Estimates from a network trained on simulations for known or invented materials (not first-principles results).

ML-r2SCAN+rVV10 run on In(101) on YTaO4(−111) (M′-fergusonite structure) (remark: this method failed a lab check) finished: ideal work of separation (W_sep) = 0.45 J m-2
ML-r²SCAN run on ω-hafnium metal, dilute Fe solute finished: enthalpy of solution from the pure element = 1.06 eV
ML-r2SCAN+rVV10 run on ZrSe2O8 [P3112, trigonal], Se and Zr on each other's sites, charge: 0 finished: formation energy of a pair of neighbouring anti-site defects = 2.41 eV
ML-r²SCAN run on MgGaF5 [Immm], (010) surface, from the bulk band edges finished: ionization energy = 10.15 eV
ML-r2SCAN+rVV10 with HSE06 band edges run on orthorhombic Si2CN4 (100)/monoclinic LaNbO4 (010) finished: VBM of Si2CN4 relative to LaNbO4 = 1.48 eV
ML-r2SCAN+rVV10 run on Pd (100)–single-layer WSSe (S side down) interface finished: unrelaxed separation energy per unit area = 1.50 J m-2
ML-r²SCAN run on Ba2YPt4Sn3 [P-62c] finished: plasma frequency = 3.14 eV
ML-r2SCAN+rVV10 run on Co (0001) coating on IrO2 (101) (rutile type) (remark: this method failed a lab check) finished: ideal work of separation (W_sep) = 3.14 J m-2
ML-r2SCAN+U run on NaNi2GaO4 [Cmmm, orthorhombic] finished: shear modulus = 101 GPa
an ML model of a dielectric-dependent hybrid with spin–orbit coupling run on β-Al0.25Ga1.75O3/β-Al1.25In0.25Ga0.5O3 heterojunction, strained to β-Al0.5Ga1.5O3 (001) (remark: this method failed a lab check) finished: VBM of β-Al0.25Ga1.75O3 relative to β-Al1.25In0.25Ga0.5O3 = 0.19 eV
ML-HSE06 run on CH3N5OZn [P-1, triclinic] finished: static dielectric constant ε0 = 4.80
ML-r2SCAN+rVV10 with HSE06 band edges run on Tl (0001) coating on SrO (110) (rock salt type) finished: Schottky barrier Φn = 1.55 eV